Estimates for ideal, clean interfaces

Within ML-r²SCAN+rVV10, CoAl(110) on NiGe(011) (MnP structure) (remark: this method has passed no lab check, and failed one on pairs that react) is found to have a work of separation of 2.7 J/m².
Within ML-r²SCAN+rVV10, cubic VIr$_{3}$(110)/gallium selenide (0001) (P6$_{3}$/mmc) (remark: this method failed a lab check: work of separation) is found to have a work of separation of 1.3 J/m².
cubic copper(I) bromide (110)/rhombohedral bismuth telluride (0001) was studied in ML-r²SCAN+rVV10, where its work of separation equals 0.2 J/m².
Within ML-r²SCAN+rVV10, cubic TiRu(100)/monoclinic gadolinium niobate (110) (remark: this method failed a lab check: work of separation) is found to have a work of separation of 2.3 J/m².
Within ML-r²SCAN+rVV10, cubic ErNiSb(110)/cubic gallium antimonide (100) is found to have a work of separation of 1.5 J/m².
yttrium phosphate (100) with a titanium(0001) overlayer was studied in ML-r²SCAN+rVV10 (remark: this method failed a lab check: a work of adhesion's change between two substrates), where its work of separation equals 1.6 J/m².
P4/mmm TiAl(001) on Pnma Pt3Ge2(100) was studied in ML-r²SCAN+rVV10, where its work of separation equals 4.5 J/m².
orthorhombic iron monoboride (210)/cubic CoGa(110) was studied in ML-r²SCAN+rVV10, where its work of separation equals 3.3 J/m².
Within ML-r²SCAN+rVV10, cubic niobium monoxide (100)/tetragonal titanium trialuminide (001) is found to have a work of separation of 3.7 J/m².
Within ML-r²SCAN+rVV10, orthorhombic Ge$_{2}$ON$_{2}$(110)/orthorhombic bismuth vanadate (010) is found to have a work of separation of 1.7 J/m².
hexagonal zirconium monotelluride (11-20)/cubic silver(111) was studied in ML-r²SCAN+rVV10, where its work of separation equals 1.4 J/m².
Within ML-r²SCAN+rVV10, hexagonal Ti$_{2}$AlN(0001)/tetragonal rubidium tetrafluoroaluminate (100) (remark: this method failed a lab check: work of separation) is found to have a work of separation of 0.7 J/m².
Within ML-r²SCAN+rVV10, cubic MgAu(110)/cubic RbHgF$_{3}$(100) (remark: this method failed a lab check: work of separation) is found to have a work of separation of 3.3 J/m².
Fm-3m GeTe(111) on P63mc ZnO(10-10) was studied in ML-r²SCAN+rVV10, where its work of separation equals 0.7 J/m².
Within ML-r²SCAN+rVV10, Fm-3m ScSb(100) on Pm-3m Fe4N(100) is found to have a work of separation of 2.6 J/m².
hexagonal technetium(0001)/hexagonal magnesium(0001) was studied in ML-r²SCAN+rVV10, where its work of separation equals 2.8 J/m².
P-6m2 TaN(10-10) on P-3m1 Ba3MgNb2O9(01-11) was studied in ML-r²SCAN+rVV10 (remark: this method failed a lab check: work of separation), where its work of separation equals 1.8 J/m².
I4/mmm NbGa3(001) on Fm-3m NbC(100) was studied in ML-r²SCAN+rVV10, where its work of separation equals 2.3 J/m².
rhombohedral trinickel diselenide (01-12)/rhombohedral Ga$_{7}$Te$_{10}$(01-12) was studied in ML-r²SCAN+rVV10 (remark: this method failed a lab check: work of separation), where its work of separation equals 0.6 J/m².
hexagonal nickel nitride (0001)/rhombohedral thallium bismuth telluride (01-12) was studied in ML-r²SCAN+rVV10 (remark: this method failed a lab check: work of separation), where its work of separation equals 2 J/m².
monoclinic Pt$_{3}$Si(11-1)/hexagonal chromium aluminum carbide (0001) was studied in ML-r²SCAN+rVV10, where its work of separation equals 5 J/m².
Within ML-r²SCAN+rVV10, rhodium silicide (001) with a silver(111) overlayer (remark: this method has passed no lab check, and failed one on pairs that react) is found to have a work of separation of 2.1 J/m².
Within ML-r²SCAN+rVV10, orthorhombic Ag$_{2}$BaSnS$_{4}$(100)/rhombohedral RbLaO$_{2}$(10-14) is found to have a work of separation of 0.5 J/m².
Fd-3m LaRh2(111) on Fm-3m Pt(111) was studied in ML-r²SCAN+rVV10, where its work of separation equals 3.8 J/m².